Machine-learning estimates, not calculations

ML-estimated r2SCAN predicts that interstitial Cd (Cd_i) diffusion in ZrO2 [#137] (tetragonal, charge state +2) has a migration barrier of 1.29 eV. ML-r2SCAN gives interstitial Ag (Ag_i) diffusion in HfO2 [#29] (polar orthorhombic, charge state +2) a migration barrier of 1.67 eV.